Estimated by a model fitted to DFT

| Crystal | Functional | Work per unit area to separate the interface into two free surfaces [J/m²] |
|---|---|---|
| Bi₁₂SiO₂₀(110)/AlF₃(101̄4) interface | ML-predicted r2SCAN+rVV10 | 0.9 |
| Ni₂Ge(100)/Hf₃Ge₂(100) interface | ML-predicted r2SCAN+rVV10 | 4.22 |
| cubic ZrO₂(111)/AlF₃(0001) interface | ML-predicted r2SCAN+rVV10 | 1.14 |
| I4/mmm BaO2(001) on Cc Ga2Se3(010) | ML-predicted r2SCAN+rVV10 | 0.53 |
| YCuS₂(001)/CeO₂(111) interface | ML-predicted r2SCAN+rVV10 | 0.58 |
| BeTe(110)/AgGaS₂(101) interface | ML-predicted r2SCAN+rVV10 | 0.35 |
| TiAl₃(101)/Ti₆O(101̄0) interface | ML-predicted r2SCAN+rVV10 | 3.75 |
| NbTe₂(201̄)/TbMg(111) interface | ML-predicted r2SCAN+rVV10 | 2 |
| Y₄C₅(100)/VIr₃(100) interface | ML-predicted r2SCAN+rVV10 | 2.88 |
| Ag₃Sn(100)/NbAs(101) interface | ML-predicted r2SCAN+rVV10 | 1.93 |
| Ti₆Ge₅(010)/Ru₅Si₃(010) interface | ML-predicted r2SCAN+rVV10 | 4.33 |
| HoN(100)/WSe₂(0001) interface | ML-predicted r2SCAN+rVV10 | 0.46 |